These calculated values have been blurred a little, so none is exact.

Approximate r2SCAN+rVV10 with HSE06 band edges E_c(top layer) - E_c(bottom layer) for a bilayer with ZrS2 on top of PtSeTe (remark: unreliable, as it has next to no gap): -1.22 eV.
The table lists the approximate PBE0 (-/2-) level relative to the valence band maximum for the complex formed by a vacant nitrogen site and silicon-site aluminum (Va_N–Al_Si) in sinoite (Si2N2O) (remark: Al_Si–v_N can rearrange into a lower defect) as about 5.34 eV.
The approximate HSE06 hybrid DFT prediction for the binding energy E_b (neutral pair from neutral constituents, isolated defects minus complex) of the complex formed by a native oxygen interstitial and gallium-site aluminum (O_i–Al_Ga) in β-Ga2O3 is 0.17 eV.
For the hexagonal La10Si8O3(10-10)/α-Co2Si(001) interface, the approximate r2SCAN+rVV10 ideal work of separation is 2.7 J m⁻².
The approximate r2SCAN meta-GGA value of the (3+/-) level relative to the valence band maximum for the complex formed by zirconium-site niobium and oxygen-site carbon (Nb_Zr–C_O) in monoclinic ZrO2 is about 2.29 eV.
For reference, the approximate HSE06 hybrid DFT binding energy E_b (E_F at the CBM, isolated defects minus complex) for the complex formed by a vacant gallium site and arsenic-site sulfur (Va_Ga–S_As) in CuAu-I ordered GaInAs2 (alloy with ordered site occupancy) (remark: v_Ga can rearrange into a lower defect) is 1.5 eV.
Approximate HSE06 hybrid DFT binding energy E_b (neutral pair from neutral constituents, isolated defects minus complex) for As on Si's site next to P on Si's site in diamond cubic Si (Fd-3m): 0.6 eV.
If approximate r2SCAN meta-GGA is used for Ti migration by the interstitial mechanism in ZrO2 (P21/c, monoclinic, charge +4), the resulting upper limit on E_mig for 3D diffusion is about 2.31 eV.
If approximate r2SCAN+rVV10 with HSE06 band edges is used for SnS2 on CdPSe3 (remark: this method failed a lab check: barrier for holes), the resulting E_v(bottom layer) - E_v(top layer) is about 0.72 eV.
The binding energy E_b (Ga_Ge′ + Ga_Ge′ ⇌ (Ga_Ge-Ga_Ge)′′, isolated defects minus complex) that approximate HSE06 hybrid DFT assigns to Ga on Ge's site next to Ga on Ge's site in rutile GeO2 (P42/mnm) is about -0.1 eV.
With approximate HSE06 hybrid DFT, the E(dopant in In0.5Ga0.5As) − E(dopant in InP) for B in place of Ga or In at the interface of In0.5Ga0.5As on InP(001) (1.43×10¹⁴ per cm²) is about 0.09 eV.
For O in Cu at 600 K, approximate r2SCAN meta-GGA gives the lowest site segregation energy ΔE_seg as -1.01 eV.
Here the E_v(bottom layer) - E_v(top layer) for a bilayer with CH on top of MoSi2N4 (remark: this method failed a lab check: barrier for holes) is given by approximate r2SCAN+rVV10 with HSE06 band edges as -0.34 eV.
Based on approximate r2SCAN+rVV10 with HSE06 band edges, the E_v(bottom layer) - E_v(top layer) for a bilayer with PtO2 on top of HfNCl (remark: this method failed a lab check: barrier for holes) is estimated at 0.69 eV.
